## ScCr (Pbcm)
ML-r2SCAN results
ħω_p,min: 1.00 eV

## orthorhombic CuCoO2 (Pmmm)
ML-r2SCAN results
ħω_p,min: 0.96 eV

## hexagonal LaPt6As4 (P-6m2)
ML-r2SCAN results
ħω_p,min: 2.86 eV

## Y5Ga3HRhAu12 (P321)
ML-r2SCAN results
ħω_p,min: 2.83 eV

## rhombohedral Ga3NiAgIr2 (R-3m)
ML-r2SCAN+rVV10 results
ħω_p,min: 3.79 eV

## trigonal Ni9Al2As (P3m1)
ML-r2SCAN results
ħω_p,min: 1.88 eV

## NiRh9Pd2 (P4/mmm)
ML-r2SCAN results
ħω_p,min: 5.64 eV

## hexagonal Nb2Pt3Si (P63/mmc)
ML-r2SCAN results
ħω_p,min: 2.70 eV

## tetragonal In8Ga3Sn4 (P-4m2)
ML-r2SCAN results
ħω_p,min: 5.61 eV

## Rh4IrPt7 (P-3m1)
ML-r2SCAN results
ħω_p,min: 5.78 eV

## Y3Se4 (R-3m)
ML-r2SCAN+rVV10 results
ħω_p,min: 0.71 eV

## Ba8Ag3Au2 (Cmmm)
ML-r2SCAN results
ħω_p,min: 2.12 eV

## orthorhombic Ni2ZrGe (Pnma)
ML-r2SCAN results
ħω_p,min: 1.68 eV

## tetragonal Sc3Cu2 (P4/mbm)
ML-r2SCAN results
ħω_p,min: 2.24 eV

## Sc4SiTeSe2 (P2/m)
ML-r2SCAN+rVV10 results
ħω_p,min: 2.92 eV

## trigonal Nd3Cu2Zn2P4 (P-3m1)
ML-r2SCAN results
ħω_p,min: 1.83 eV

## orthorhombic BaGaAs (Cmcm)
ML-r2SCAN results
ħω_p,min: 0.60 eV

## Al2Rh5Cu (Amm2)
ML-r2SCAN results
ħω_p,min: 3.07 eV

## monoclinic Zr2Sc6Ga8AgPt3 (C2/m)
ML-r2SCAN results
ħω_p,min: 1.73 eV

## orthorhombic Zn6Ni2Sn (Immm)
ML-r2SCAN results
ħω_p,min: 4.39 eV

## orthorhombic Ca3Pd5Al6 (Pmmn)
ML-r2SCAN results
ħω_p,min: 2.63 eV

## monoclinic Ti6IrCu (P21/m)
ML-r2SCAN results
ħω_p,min: 1.75 eV

## tetragonal WHg4Si3 (I4/mmm)
ML-r2SCAN results
ħω_p,min: 2.88 eV

## orthorhombic Sc2Ni3Ga5 (Ibam)
ML-r2SCAN results
ħω_p,min: 2.61 eV

## monoclinic La4InNb2S (P2/m)
ML-r2SCAN+rVV10 results
ħω_p,min: 2.01 eV

## orthorhombic Sr13Hf3 (Amm2)
ML-r2SCAN results
ħω_p,min: 0.99 eV

## SrHf6Zr2Pt3Rh12 (P-3m1)
ML-r2SCAN results
ħω_p,min: 2.29 eV

## tetragonal Ba2RuCuC (P4/mmm)
ML-r2SCAN results
ħω_p,min: 2.71 eV

## Ca9Bi8Sb4Pd6 (Immm)
ML-r2SCAN results
ħω_p,min: 1.18 eV

## orthorhombic Tl2IrAu2 (Ccce)
ML-r2SCAN results
ħω_p,min: 2.81 eV

## orthorhombic Zr2Pt5Si (Pbam)
ML-r2SCAN results
ħω_p,min: 1.83 eV

## monoclinic UFeZn2 (P21/m)
ML-r2SCAN results
ħω_p,min: 2.21 eV